Machine-learning estimates, not calculations

Interstitial H next to interstitial K in C (Fd-3m) was studied in estimated HSE06 hybrid DFT, where its complex binding energy (H_i^{0} + K_i^{1+} ⇌ (H_i–K_i)^{1+}, positive if bound) equals 0.44 eV.
An iodine–lanthanum defect pair (I_O–La_Al) in rhombohedral LAO was studied in ML-HSE06 hybrid DFT, where its complex binding energy (I_O^{1+} + La_Al^{0} + e⁻ ⇌ (I_O–La_Al)^{0}, positive if bound) equals 0.47 eV.
Within surrogate HSE06 hybrid DFT, a chlorine–tin defect pair (Cl_S–Sn_W) in 2H-tungsten disulphide is found to have a complex binding energy (EF = Ev + Eg/2, positive if bound) of 1.45 eV.
Within estimated HSE06 hybrid DFT, interstitial Cl next to interstitial Cl in 4H-SiC (P63mc) is found to have a complex binding energy (Cl_i^{1-} + Cl_i^{1+} ⇌ (Cl_i–Cl_i)^{0}, positive if bound) of 1.48 eV.